Estimates from a network trained on simulations for materials that may not exist (not first-principles results):

With ML-r2SCAN and r2SCAN+rVV10, we obtain for MoO4H2 (space group C2, No. 5) a high-frequency dielectric constant of 3.5.
Calculations on Mo2Cd2Nb2Rb2P2O19 (space group P1, No. 1) with ML-r²SCAN yield a ΔH_f of -2.3 eV atom⁻¹.
Calculations on Ir3La8PTe3 (space group P-62m, No. 189) with ML-r2SCAN+rVV10 yield a predicted electronic band gap of 0.0 eV.
Calculations on the SiGe (Ge fraction 0.59375)/In0.0625Al0.9375As0.3125P0.6875 heterojunction grown on GaAs(001) with ML-HSE06 + SOC (remark: this method failed a lab check) yield a valence band offset ΔE_v (positive if lower in In0.0625Al0.9375As0.3125P0.6875) of 1.0 eV.
Calculations on GaRb3Sb2O6 (space group P-3m1, No. 164) with ML-r²SCAN yield a hole effective mass m_p* of 1.6 m_e.
With ML-r²SCAN, we obtain for a Nb3Se4/ZnO(000-1) Schottky contact an energy per unit interface area of -0.1 J m-2.
Calculations on the (0001) surface plane of W2CuHoO8 (space group P3, No. 143) with ML-r²SCAN (remark: 4f levels left out) yield an E_vac − E_VBM of 5.7 eV.
Calculations on MoSi on amorphous Al2O3 with ML-r²SCAN (remark: a learned potential made the glass; this method failed a lab check) yield an effective work function of 4.2 eV.
With ML-r²SCAN, we obtain for the (110) surface plane of Pt6Bi4V4MnS23 (space group Pbam, No. 55) (from the bulk band edges) an E_vac − E_VBM of 5.3 eV.
With ML-r2SCAN with hybrid band edges, we obtain for a PLaO4 gate dielectric on InAs (remark: a learned potential made the glass; this method failed a lab check) a conduction band offset ΔE_c (positive if lower in InAs) of 4.6 eV.
With ML-r2SCAN+U, we obtain for Al4NiCuO8 (space group C2/m, No. 12) a hole effective mass m_p* of 6 m_e.
Calculations on Al and Ga on each other's sites in AlGaO3 (space group Pnma, No. 62) (charge: 0) with ML-r²SCAN yield a defect formation energy E_form of a closely spaced antisite pair of 0.1 eV.
Calculations on a Sr/α-Ga2O3(0001) Schottky contact with ML-r²SCAN yield an energy per unit interface area of -5.0 J m-2.
Calculations on amorphous P87Fe13 oxynitride with 39% N with ML-r2SCAN with HSE06's shift (remark: a learned potential made the glass; this method failed a lab check) yield a predicted optical band gap E_g from the Tauc plot of 4.4 eV.
With ML-r2SCAN+rVV10, we obtain for the (001) surface plane of LaNi2Sn2Sb2Pb (space group C2, No. 5) a surface energy of 0.8 J m-2.
Calculations on the (101) surface plane of GaScMgS4 (space group Pnma, No. 62) with ML-r2SCAN+rVV10 yield an E_vac − E_VBM of 5.9 eV.